Estimates, from a fitted model

# ML-estimated T_m [K]; ML-estimated shear modulus [GPa]; ML-estimated highest zone-centre phonon frequency [cm-1]; ML-estimated thermal expansion coefficient α [10⁻⁶ K⁻¹]; ML-estimated polycrystalline bulk modulus [GPa]
CsTeCl3 632 7.0 302 38 12
Br9 Nb2 Te4 Tl5 (space group Immm) 765 8.7 242 29 19
SrSi2O5 1586 58 1136 10 110
diyttrium triselenide 1883 25.8 224 10 55
As2 Ba1 Be2 1829 44.1 513 12 62
Li0.4Sm1.6Pd 1132 18.0 232 16 60
Ca2 Ga3 Ge7 Na15 908 15.8 276 30 29
Zn0.79Sb0.21 539 24.1 205 18 49
Ce1 Sn1 (space group Pnma) 1753 29.6 156 14 58
Br1 H3 Zn2 451 10.0 1727 25 16
Al1 Cl1 H1 N1 (space group Pnma) 794 26.5 2709 16 35
Ho2 O7 Pd2 1932 91 664 7.8 200
As1 Cl1 S1 443 9.1 405 29 14
Co3 P22 Zn2 1252 81 502 7.9 110
PtI2 798 10.3 190 22 22
Ca1 Cu2 981 24.4 222 19 64
PbTb2O4 1879 46.0 588 10 90
Br1 C3 Li5 N2 O1 874 14.4 1941 25 25
Hg3 I14 K3 Pb2 Tl1 596 5.9 166 31 13
B12 Ru1 2051 198 1070 7.2 240
Nb₀.₁Mo₀.₉ 2686 124 281 5.7 260
Ga2 S4 Sn1 1099 19.9 404 12 31
Cl2 O5 Zn6 1439 28.0 644 9 77
Lu2 Te17 853 15.5 167 18 28
Au2Pt 1518 43.6 154 11 210
Ge2 Ir2 Sr1 1891 67 262 12 100
Te2 V3 1704 34.4 296 15 58
Bi1 O6 Sc2 Tb1 1994 71 689 9 150
InGe 471 20.2 187 15 48
Ca1 Ni3 P1 1470 60 367 13 120
F4 Li2 Mg1 1068 37.5 579 21 68
Ho26 In9 Ir8 (space group P4/mbm) 1465 35.1 185 12 74